Neural-network predictions for materials that may not exist (not simulated directly):

[ML-r2SCAN+D3] melt-quenched amorphous Ga12Ge8Se80 (remark: a learned potential made the glass): energy of formation per atom = -0.16 eV per atom
[ML-r2SCAN] a-SiLaScOxNy (Si:La:Sc = 64:22:14, O:N = 86:14) (remark: a learned potential made the glass): energy of formation per atom = -2.93 eV per atom
[ML-r2SCAN] amorphous Te44Sr31Mg25 oxide (remark: a learned potential made the glass): energy of formation per atom = -2.24 eV per atom
[ML-r2SCAN+D3] melt-quenched amorphous Ga28Sb29Ge8Te23Se12 (remark: a learned potential made the glass): energy of formation per atom = -0.18 eV per atom
[ML-r2SCAN+D3] melt-quenched amorphous Ge28Si17S37Te18 (remark: a learned potential made the glass): energy of formation per atom = -0.25 eV per atom
[ML-r2SCAN+D3] melt-quenched amorphous As29Si11Se47Te13 (remark: a learned potential made the glass): energy of formation per atom = -0.10 eV per atom
[ML-r2SCAN] melt-quenched amorphous 54SiO2–26.3Sc2O3–19.7Y2O3 (mol%) (remark: a learned potential made the glass): energy of formation per atom = -3.43 eV per atom
[ML-r2SCAN+D3] melt-quenched amorphous Si5S95 (remark: a learned potential made the glass): energy of formation per atom = -0.10 eV per atom
[ML-r2SCAN+D3] amorphous As18Ga39Si15Ge21Te7 (remark: a learned potential made the glass): energy of formation per atom = -0.24 eV per atom
[ML-r2SCAN] melt-quenched amorphous Sc0.63Si0.37O1.064N0.414 (remark: a learned potential made the glass): energy of formation per atom = -2.80 eV per atom
[ML-r2SCAN+D3] amorphous Sb28Se72 (remark: a learned potential made the glass): energy of formation per atom = -0.08 eV per atom
[ML-r2SCAN] melt-quenched amorphous Sc0.52Si0.38Al0.1O1.229N0.307 (remark: a learned potential made the glass): energy of formation per atom = -2.91 eV per atom
[ML-r2SCAN+D3] melt-quenched amorphous Ge26Si9As10Se24Te31 (remark: a learned potential made the glass): energy of formation per atom = -0.04 eV per atom
[ML-r2SCAN+D3] amorphous Si26Sb14Se60 (remark: a learned potential made the glass): energy of formation per atom = -0.31 eV per atom
[ML-r2SCAN+D3] amorphous Ge10Se90 (remark: a learned potential made the glass): energy of formation per atom = 0.01 eV per atom
[ML-r2SCAN] melt-quenched amorphous 28Al2O3–48.5MgO–23.5Ta2O5 (mol%) (remark: a learned potential made the glass): energy of formation per atom = -3.01 eV per atom
[ML-r2SCAN] melt-quenched amorphous Si0.47Al0.47Sr0.06O1.415N0.193 (remark: a learned potential made the glass): energy of formation per atom = -2.78 eV per atom
[ML-r2SCAN] amorphous Se60La28Al12 oxide (remark: a learned potential made the glass): energy of formation per atom = -2.24 eV per atom
[ML-r2SCAN] melt-quenched amorphous 69.3SiO2–17.6La2O3–13.1Al2O3 (mol%) (remark: a learned potential made the glass): energy of formation per atom = -3.20 eV per atom
[ML-r2SCAN+D3] melt-quenched amorphous Ta16S7Te59Se18 (remark: a learned potential made the glass): energy of formation per atom = -0.19 eV per atom
[ML-r2SCAN] melt-quenched amorphous 83.7SiO2–11.6Y2O3–4.7Al2O3 (mol%) (remark: a learned potential made the glass): energy of formation per atom = -3.09 eV per atom
[ML-r2SCAN] melt-quenched amorphous Si0.69La0.27Y0.04O1.102N0.495 (remark: a learned potential made the glass): energy of formation per atom = -2.56 eV per atom
[ML-r2SCAN+D3] melt-quenched amorphous Sb44S35Te21 (remark: a learned potential made the glass): energy of formation per atom = -0.12 eV per atom
[ML-r2SCAN] amorphous S87Sr13 oxynitride with 17% N (remark: a learned potential made the glass): energy of formation per atom = -1.91 eV per atom
[ML-r2SCAN] melt-quenched amorphous 68.5Al2O3–16.7La2O3–14.8SiO2 (mol%) (remark: a learned potential made the glass): energy of formation per atom = -3.24 eV per atom
[ML-r2SCAN+D3] melt-quenched amorphous As14Si8Te62Se16 (remark: a learned potential made the glass): energy of formation per atom = 0.04 eV per atom
[ML-r2SCAN] amorphous Y69Si16Sc15 oxide (remark: a learned potential made the glass): energy of formation per atom = -3.47 eV per atom
[ML-r2SCAN] amorphous As62Ta38 oxynitride with 21% N (remark: a learned potential made the glass): energy of formation per atom = -1.96 eV per atom
[ML-r2SCAN+D3] melt-quenched amorphous As18Ga11Se47S24 (remark: a learned potential made the glass): energy of formation per atom = -0.15 eV per atom
[ML-r2SCAN+D3] melt-quenched amorphous As12Ge5Se56S27 (remark: a learned potential made the glass): energy of formation per atom = 0.01 eV per atom
[ML-r2SCAN+D3] melt-quenched amorphous Se14Ge5S81 (remark: a learned potential made the glass): energy of formation per atom = 0.00 eV per atom
[ML-r2SCAN] amorphous Si36Ti34Ta30 oxide (remark: a learned potential made the glass): energy of formation per atom = -2.91 eV per atom